Estimated by a model fitted to DFT

Task: estimate the ML-estimated r2SCAN+rVV10 result for the orthorhombic HfTe₅ (010)/TiSi₂ (021) [Cmcm] interface.
Answer: interfacial work of separation 0.6 J m⁻²

Task: estimate the ML-estimated r2SCAN+rVV10 result for Pbam Pb3O4(100) on P-3m1 Ho2O2Se(0001).
Answer: interfacial work of separation 0.82 J m⁻²

Task: estimate the ML-estimated r2SCAN+rVV10 result for the rhombohedral MoS₂ (0001)/orthorhombic Bi₂TeO₅ (100) interface.
Answer: interfacial work of separation 0.35 J m⁻²

Q: What does ML-estimated r2SCAN+rVV10 give for the hexagonal Ti (0001)/tetragonal SnF₄ (001) interface (remark: this method failed a lab check: work of separation)?
A: The interfacial work of separation is 4.71 J m⁻².

Q: What does ML-estimated r2SCAN+rVV10 give for P6/mmm TaB2(10-11) on Pm-3m NbIr3(100)?
A: The interfacial work of separation is 4.56 J m⁻².

Q: What does ML-estimated r2SCAN+rVV10 give for the hexagonal LiPd (101̄0)/orthorhombic Ag₂BaSnSe₄ (010) interface (remark: this method failed a lab check: work of separation)?
A: The interfacial work of separation is 1.42 J m⁻².

Task: estimate the ML-estimated r2SCAN+rVV10 result for the bcc K (110)/tetragonal TaO₂ (110) interface.
Answer: interfacial work of separation 0.92 J m⁻²

Q: What does ML-estimated r2SCAN+rVV10 give for Cmcm CaTi2O4(001) on Fm-3m Rh(111)?
A: The interfacial work of separation is 2.57 J m⁻².

Q: What does ML-estimated r2SCAN+rVV10 give for Fm-3m CoSi2(110) on I4/mmm TiAl3(112)?
A: The interfacial work of separation is 3.29 J m⁻².

Task: estimate the ML-estimated r2SCAN+rVV10 result for the tetragonal Hf₃Si₂ (110)/orthorhombic Sr₂PdO₃ (001) interface (remark: this method failed a lab check: work of separation).
Answer: interfacial work of separation 2.12 J m⁻²

Task: estimate the ML-estimated r2SCAN+rVV10 result for the AlB2-type ThNi₂ (101̄0)/hexagonal HfB₂ (0001) interface.
Answer: interfacial work of separation 5.33 J m⁻²

Task: estimate the ML-estimated r2SCAN+rVV10 result for Fm-3m Pt(110) on Fm-3m PtSn2(111).
Answer: interfacial work of separation 3.3 J m⁻²

Task: estimate the ML-estimated r2SCAN+rVV10 result for the fluorite-type PrH₂ (110)/orthorhombic Pt₂Ge₃ (100) interface.
Answer: interfacial work of separation 2.15 J m⁻²

Q: What does ML-estimated r2SCAN+rVV10 give for rock salt-structured NaCl (001) with a Fe (110) overlayer (remark: this method failed a lab check: a work of adhesion's change between two substrates)?
A: The interfacial work of separation is 0.48 J m⁻².

Task: estimate the ML-estimated r2SCAN+rVV10 result for the tetragonal Hf₃Si₂ (100)/hexagonal Tm (101̄0) interface.
Answer: interfacial work of separation 3.01 J m⁻²

Q: What does ML-estimated r2SCAN+rVV10 give for the α-Ga (100)/cubic Cs₂TeBr₆ (111) interface (remark: this method failed a lab check: work of separation)?
A: The interfacial work of separation is 0.3 J m⁻².